According to ML-HSE06, on the structure from r²SCAN+U, triclinic VMnNaO4 (P-1, No. 2) has an ε_inf of 3.54.
According to ML-r2SCAN, monoclinic ZnSiHg2GeP6 (Cm, No. 8) has a r2SCAN-calculated ε_inf of 13.4.